Neural-network predictions for possibly hypothetical materials (not first-principles results).

Crystal; Symmetry; Theory; Incompressibility [GPa]
ZrAl2; Fd-3m; ML-r²SCAN; 121
Sc2CrMn2Pd13; P-62m; ML-r²SCAN; 155